Estimates for ideal, clean interfaces

Compound, Functional, Remark, Work of separation per unit area [J m-2]
strontium titanate (110) [Pm-3m]/IGZO (11-20) [R3m] stack, surrogate r2SCAN+rVV10, -, 1.06
TaMoN (001) [P4/nmm]/Rb2HgO2 (001) [I4/mmm] stack, surrogate r2SCAN+rVV10, this method failed a lab check: work of separation, 0.34